However they are worded, all statements below give machine-learned estimates of the named method's results, not calculations or measurements. Some random noise has been added.

Within the ML-HSE06 approximation, the binding energy (positive if bound) for neutral defects for the (S_i + Mn_i) complex in tetragonal HfO4Si (I41/amd) takes the value 3.7 eV.
ML-HSE06 puts the E_bind (positive means attraction) for neutral pair from neutral constituents for Ba on Al's site next to P on As's site in zinc-blende AlAs (F-43m) at 0.4 eV.
Checked the ML-r2SCAN relaxed adhesion energy (work per area to split the interface, minimized over which surface keeps the impurity) for the Tl(0001)/Ti-ended 211 MAX-structured Ti2AlN(0001) stack with 0.89 ML of C between the layers (remark: not checked against measurements) and got 1.4 J m⁻².
Density functional theory with ML-r²SCAN+rVV10 puts the relaxed work of adhesion for the Bi(0001)/anti-rutile-structured Ti2N(111) stack with a sheet density of 5.5e14 P atoms per cm² between the layers (remark: this method has passed no lab check, and failed one on pairs that react) at 0.2 J m⁻².
For Ni on Si's site next to interstitial Ni in zinc-blende SiGe (F-43m, an ordered alloy), the ML-HSE06 binding energy (positive if they attract) (between neutral defects) is 1.3 eV.
Note that the ML-r2SCAN work of separation for the Au(111)/zircon-structured YVO4(100) junction incorporating F impurities at 3.4e14 cm⁻² (remark: not checked against measurements) is about 0.6 J m⁻².
For the Ir(111)/rock salt-structured KCl(001) interface after the addition of S at a dose of 2.1e14 cm^-2 (remark: not checked against measurements), the relaxed work of separation (impurity left on the energetically preferred surface) at the ML-r2SCAN level of theory is 0.1 J m⁻².
Turning to Mg on N's site next to Mn on Si's site in Si2N2O (Cmc21), the ML-HSE06 pair binding energy (neutral defects, > 0 is attractive) amounts to 2.2 eV.
The ML-r2SCAN prediction for the relaxed separation energy per unit area of a film of Li(110) on Si3N4(0001) (α-silicon nitride type) with 1.3e15 N atoms per square centimetre at the interface (remark: not checked against measurements) is 0.8 J m⁻².
Here the binding energy (positive if they attract) (between neutral defects) for the (In_{Si}–Br_{Ge}) defect complex in zinc blende Si₀.₅Ge₀.₅ (No. 216, ordered alloy) is given by ML-HSE06 as 2.06 eV.
The ML-r2SCAN value of the dopant segregation energy for substitutional N on the Ge site at the junction of ZrSi2 and Ge(110) (remark: an idealized interface) is -2.5 eV.
Here the pairing energy for neutral pair from neutral constituents (positive = bound) for an As substitutional on O next to a Bi substitutional on O in zircon-type ZrSiO4 is given by ML-HSE06 as 2.1 eV.
